Properties predicted by machine learning (not simulated directly)

Q: What does ML-hybrid DFT (HSE06) give for C7H3Cl2NO (P-1)?
A: The high-frequency dielectric constant ε∞ is 3.1.

Task: estimate the ML-r2SCAN+rVV10 result for ordered SnS0.75Se0.25 (P63mc, #186).
Answer: lattice contribution to the thermal conductivity at 300 K (directional average, single isotope per element, r2SCAN + BTE) 1.8 W/(m K)

Task: estimate the ML-hybrid DFT (HSE06) result for AgICl6 (C2/m).
Answer: predicted bandgap energy 2.2 eV

Task: estimate the ML-r2SCAN+U+rVV10 result for a (021) slab of CuCrO4 (Pnma, #62).
Answer: VBM depth below vacuum 8.0 eV

Task: estimate the ML-DFT (r2SCAN) result for Ca2La2Ga15Rh4 (P4/mmm, #123).
Answer: predicted bandgap energy 0.0 eV

Task: estimate the ML-r2SCANh result for Li3Ta3OSe2F12 (P-1, #2).
Answer: εs 6.1

Q: What does ML-r2SCAN+rVV10 with HSE06 band edges give for Cr (110) on ZnTiO3 (10−14) (ilmenite type)?
A: The n-type Schottky barrier is 1.0 eV.

Task: estimate the ML-DFT (r2SCAN) result for Ta2MnN (P63/mmc).
Answer: electron-phonon resistivity at 300 K 46 micro-ohm cm